Surrogate-model predictions

Task: estimate the ML-predicted r2SCAN+rVV10 result for P-3m1 Ti2O (10-10) covered by Pm-3m MgAg (110).
Answer: separation work 2.74 J m-2

Q: What does ML-predicted r2SCAN+rVV10 give for Fm-3m CoSi2 (110) covered by Cmcm TaB (010)?
A: The separation work is 4.87 J m-2.

Q: What does ML-predicted r2SCAN+rVV10 give for Pm-3m ZrRu(110) on P63/mmc Ti(10-10)?
A: The separation work is 4.18 J m-2.

Task: estimate the ML-predicted r2SCAN+rVV10 result for Fm-3m Pb (100) covered by Pbcn Mo2C (101).
Answer: separation work 2.28 J m-2

Task: estimate the ML-predicted r2SCAN+rVV10 result for F-43m AlSb (111)A covered by I41/amd Mo2N (100) (remark: this method failed a lab check: work of separation).
Answer: separation work 1.82 J m-2

Task: estimate the ML-predicted r2SCAN+rVV10 result for F-43m SiC (100) covered by Im-3m Ta (100) (remark: this method failed a lab check: work of separation).
Answer: separation work 5.15 J m-2

Task: estimate the ML-predicted r2SCAN+rVV10 result for P4/mmm TiAl(001) on I4/mcm Ba3SiO5(001) (remark: this method failed a lab check: work of separation).
Answer: separation work 1.46 J m-2

Q: What does ML-predicted r2SCAN+rVV10 give for Sr (111) bonded to KCl (110) (remark: this method failed a lab check: a work of adhesion's change between two substrates)?
A: The ideal work of separation (W_sep) is 0.37 J m-2.

Task: estimate the ML-predicted r2SCAN+rVV10 result for P21/c MoO2(010) on Pm-3n V3Si(100).
Answer: separation work 3.08 J m-2

Task: estimate the ML-predicted r2SCAN+rVV10 result for P6/mmm ThNi2(0001) on P2/c GdTaO4(010) (remark: this method failed a lab check: work of separation).
Answer: separation work 1.77 J m-2

Task: estimate the ML-predicted r2SCAN+rVV10 result for R-3m NaHoS2 (10-14) covered by P63/mcm Hf5Al3N (10-10) (remark: this method failed a lab check: work of separation).
Answer: separation work 1.23 J m-2

Q: What does ML-predicted r2SCAN+rVV10 give for Pm-3m ZrRh3 (100) covered by Pm-3m PrHg (111)?
A: The separation work is 3.64 J m-2.

Q: What does ML-predicted r2SCAN+rVV10 give for Cu3Au(111) on TiAl-ended Ti3AlN(111) (antiperovskite structure) (remark: this method has passed no lab check, and failed one on pairs that react)?
A: The ideal work of separation (W_sep) is 3.56 J m-2.

Task: estimate the ML-predicted r2SCAN+rVV10 result for C2/m TaTe2(20-1) on P4/nmm CuMnAs(100).
Answer: separation work 0.97 J m-2

Q: What does ML-predicted r2SCAN+rVV10 give for P4/mbm Mo3B2 (100) covered by P-6m2 TaN (11-20)?
A: The separation work is 3.97 J m-2.

Q: What does ML-predicted r2SCAN+rVV10 give for Fm-3m ZrB12(100) on P4/nmm TmOI(001) (remark: this method failed a lab check: work of separation)?
A: The separation work is 0.59 J m-2.

Task: estimate the ML-predicted r2SCAN+rVV10 result for Ir (111) bonded to NbSi2 (0001) (remark: this method has passed no lab check, and failed one on pairs that react).
Answer: ideal work of separation (W_sep) 4.84 J m-2

Q: What does ML-predicted r2SCAN+rVV10 give for P63/mmc Zr (0001) covered by Fm-3m PmPo (100)?
A: The separation work is 2.04 J m-2.

Q: What does ML-predicted r2SCAN+rVV10 give for Cmcm ScGe (010) covered by Pm-3m NdHg (111)?
A: The separation work is 1.55 J m-2.

Task: estimate the ML-predicted r2SCAN+rVV10 result for Im-3m Mo (100) covered by P6/mmm MgB2 (10-11).
Answer: separation work 4.04 J m-2

Task: estimate the ML-predicted r2SCAN+rVV10 result for Pm-3m TmTl (110) covered by Pm-3m ErMg (100).
Answer: separation work 2.08 J m-2

Task: estimate the ML-predicted r2SCAN+rVV10 result for P42/mnm CrO2(110) on Pnma NiGe(101).
Answer: separation work 1.76 J m-2

Task: estimate the ML-predicted r2SCAN+rVV10 result for Pm-3m RbMnF3 (100) covered by Fm-3m LaP (100).
Answer: separation work 1.46 J m-2

Q: What does ML-predicted r2SCAN+rVV10 give for P4/mcc NbTe4(111) on P21 Te2O5(10-1) (remark: this method failed a lab check: work of separation)?
A: The separation work is 0.87 J m-2.